Approximate values from a learned model for known or invented materials (not simulated directly)

When amorphous Sb71Ta18La11 oxynitride with 35% N is calculated with ML-r²SCAN (remark: a learned potential made the glass), the estimated band gap including tail states is 2.17 eV.
When triclinic Bi1 K1 O5 S1 [P-1] is calculated with ML-HSE06, the high-frequency dielectric constant ε∞ is 2.96.